Estimates, from a fitted model

# ML-estimated resistivity [μΩ cm]; ML-estimated Debye temperature [K]; ML-estimated modulus of rigidity [GPa]
InRu [Pm-3m, no. 221] is 18, 320, 72
PtTb6Te2 is 200, 190, 29
B3Yb8 is 80, 160, 17
GeInPd2 is 41, 210, 30
In5Pd2 is 19, 240, 37
K0.9405Na0.0095Ni1.86Se2 is 300, 210, 18
NaFe4 is 45, 350, 43
As17Co9Pr2Tb6 is 150, 320, 58